Estimated by a model fitted to DFT

Calculations on Fe(110) on OsO2(110) (rutile structure) with surrogate r²SCAN+rVV10 (remark: this method has passed no lab check, and failed one on pairs that react) yield a work of separation W$_{sep}$ of 3.42 J/m2.